Surrogate-model predictions

- ordered Hf₀.₅Zr₀.₅O₂ (Pc, no. 7), Beᵢ-Hᵢ, modeled as an ordered alloy: surrogate DFT-HSE06 binding energy of the complex (positive means attraction) for (Beᵢ–Hᵢ)⁻ from Beᵢ⁰ + Hᵢ⁻ 0.45 eV
- rutile tin(IV) oxide (P4₂/mnm, no. 136), C_O-Se_O: ML-DFT-HSE06 binding energy of the complex (positive means attraction) for (C_O–Se_O)⁶⁺ from C_O⁶⁺ + Se_O⁰ 0.87 eV
- indium gallium zinc oxide (P2/m, no. 10), As_Zn-Znᵢ, modeled as an ordered alloy: surrogate DFT-HSE06 binding energy of the complex (positive means attraction) for (As_Zn–Znᵢ)⁵⁺ from As_Zn³⁺ + Znᵢ²⁺ -1.74 eV
- wurtzite gallium mononitride, Li_Ga-Te_N: ML-DFT-HSE06 (remark: shallow levels aren't counted) (2+/+) charge transition level above the VBM 0.85 eV